All results below come from a machine-learned surrogate that estimates what the named method would give; none is a calculation or measurement. Some random noise has been added.

Q: What is the estimated HSE06 binding energy (energy released when two neutral defects form a neutral pair) for one Na atom in place of a host Zr atom and Pd at an interstitial site in adjacent positions in the monoclinic ZrO2 lattice? A: 6.2 eV.
Method: estimated HSE06; property: binding energy (separated minus paired, all defects neutral); structure: Au occupying one Ge site immediately neighbouring Ag at a site normally held by Ge in germanium; value: 0.6 eV.
The estimated HSE06 number for the vacancy-dopant cluster binding energy (amount by which the neutral cluster lies below all its isolated neutral parts) of a vacant site bordered by one In and three N in substitutional positions in silicon is 8.6 eV.
We report the estimated HSE06 defect-pair binding energy (all species neutral, positive for attraction) for the S-on-N substitution and substitutional Zn on the Al site in adjacent positions in the AlN (P63mc) lattice as about 5.2 eV.
Estimated r2SCAN puts the segregation energy (negative when the best interface site is more stable than a site inside the semiconductor) for the V3Pt (relaxed from COD 1538794)/Si(111) heterointerface hosting the Cr_i defect (remark: an idealized interface) at -1.85 eV.
For the Te-on-O substitution directly beside Pd at a site normally held by Ge in rutile GeO2, the estimated HSE06 pairing energy (isolated neutral defects minus neutral pair, positive if bound) is about 2.05 eV.
According to estimated HSE06, the defect-defect binding energy for the Nb_i defect immediately neighbouring Hf at an interstitial site in SiC (F-43m) (remark: all defects neutral) equals about 3.0 eV.
Q: What is the estimated r2SCAN+rVV10 relaxed work of separation for the Cu(111)/Ta-ended ε-Fe2N-type Ta2N(0001) junction incorporating 1.4e15 atoms/cm² of H (remark: this method has passed no lab check, and failed one on pairs that react)? A: about 2.03 J/m2.
The estimated r2SCAN number for the segregation energy per dopant atom of Al at a site normally held by Si at the boundary between Si(111) and a film of PtGa2 (remark: an idealized interface) is -2.28 eV.
The estimated HSE06 result for the pair dissociation energy (energy needed to split the neutral pair into isolated neutral defects) of the Cd-on-Si substitution with the Fe_i defect as its nearest neighbour in Si2N2O is about 5.69 eV.
For a system consisting of an interstitial N atom held at a cluster of four S substituted next to a vacancy in germanium (remark: all defects neutral), the estimated HSE06 interstitial trapping energy is about 1.79 eV.
